formula  symmetry  functional  resistivity at 300 K [μΩ cm]
In$_{2}$NiBa$_{6}$  P$\bar{6}$2m, no. 189  ML-r²SCAN  183